ML-r2SCAN+rVV10 on a learned potential's paths predicts that lanthanum vacancy migration in lanthanum gallium carbide (La$_4$GaC) in Cmc2$_1$, No. 36 (path: the easiest) has a barrier height for migration of 0.56 eV.

ML-r2SCAN on a learned potential's paths gives oxygen vacancy migration in BaRuO$_3$ (barium ruthenate) in R-3m, No. 166 (path: the easiest) a barrier height for migration of 1.59 eV.

ML-r2SCAN+rVV10 on a learned potential's paths predicts that S$_\text{i}$ diffusion in sodium gold sulfide (Na$_7$Au$_9$S$_8$) in C2, No. 5 (ion charge: 2, path: the easiest) has a barrier height for migration of 0.61 eV.

ML-r2SCAN+U on a learned potential's paths predicts that vanadium vacancy migration in VO(SO$_4$) (vanadium(IV) oxide sulfate) in P4/n, No. 85 (ion charge: 2, path: the easiest) has a barrier height for migration of 3.03 eV.